Estimated by a model fitted to DFT

Task: estimate the ML-estimated HSE06 result for the P_N-Y_Ga pair in wurtzite GaN.
Answer: binding energy (positive if they attract) (P_N(0) + Y_Ga(0) → P_N–Y_Ga(0)) -0.44 eV

Task: estimate the ML-HSE06 result for an interstitial Mn atom adjacent to Ge substituting for Al in α-Al2O3 [R-3c].
Answer: binding energy of the pair in charge state +1 0.66 eV

Task: estimate the surrogate r2SCAN result for vanadium migration by the interstitial mechanism in WSe2 [P63/mmc] (bulk 2H, charge +2).
Answer: migration barrier 1.33 eV

Task: estimate the ML-estimated HSE06 result for the nearest-neighbour pair of interstitial Na and Mn at a site normally held by Zr in monoclinic ZrO2.
Answer: reaction energy gain for Mn_Zr(0) + Na_i(+1) → Mn_Zr–Na_i(+1) 0.34 eV

Q: What does ML-HSE06 give for the B_Hf substitutional defect in the first coordination shell of Ta at a site normally held by Hf in monoclinic HfO2?
A: The complex binding energy for total charge +1 is 0.3 eV.

Task: estimate the estimated HSE06 result for Si on Ga's site next to Zr on Ga's site in zinc-blende GaAs.
Answer: binding energy (positive if they attract) (Fermi level at the conduction band's bottom) -0.22 eV

Q: What does surrogate HSE06 give for the Ga_O-Be_i pair in α-quartz SiO2?
A: The Fermi-level-dependent binding energy at the valence band's top is -2.35 eV.

Q: What does ML-predicted r2SCAN give for mobile interstitial Al in the +1 charge state in In2O3 [Ia-3] (bixbyite)?
A: The rate-limiting migration barrier is 1.29 eV.

Q: What does ML-predicted HSE06 give for a complex of tungsten in place of one beryllium atom and a lithium interstitial in wurtzite BeO (remark: shallow levels aren't counted)?
A: The transition level above valence band (-1/-2) is 8.18 eV.

Task: estimate the ML-HSE06 result for the Co interstitial adjacent to P on the Si sublattice in silicon.
Answer: binding energy of the pair in charge state +2 -0.53 eV

Task: estimate the surrogate HSE06 result for one N atom in place of a host C atom in the first coordination shell of Y substituting for C in cubic diamond (C) (remark: shallow levels aren't counted).
Answer: -1/-2 ionization level above the VBM 5.19 eV

Q: What does estimated HSE06 give for one Mn atom in an interstitial position and an interstitial N atom side by side in wurtzite AlN [P63mc]?
A: The binding energy (positive if they attract) (Mn_i(+2) + N_i(+1) → Mn_i–N_i(+3)) is 0.45 eV.

Task: estimate the ML-predicted HSE06 result for germanium at a zinc site paired with a vacant gallium site in InGaZnO4 [P2/m] (an ordered alloy) (remark: shallow levels aren't counted).
Answer: transition level for 0/-1 relative to the VBM 1.13 eV

Q: What does ML-HSE06 give for B at a site normally held by Y and one Cu atom in an interstitial position on neighbouring sites in bixbyite Y2O3?
A: The binding energy with pair and constituents neutral is 1.59 eV.

Task: estimate the ML-predicted r2SCAN result for Sn(Ca) diffusing via V(Ca) in the 0 charge state in CaF2 [Fm-3m] (fluorite-type).
Answer: migration barrier 2.49 eV

Q: What does ML-HSE06 give for C on the O sublattice in the first coordination shell of Co at an interstitial site in beta-Ga2O3 (remark: shallow levels aren't counted)?
A: The +2/+1 thermodynamic level (from VBM) is 2.48 eV.